Surrogate-model predictions for real and hypothetical materials (not calculations):

## Pr3Ni10B6Au6 [I41/amd]
ML-r2SCAN meta-GGA results
compression modulus: 164 GPa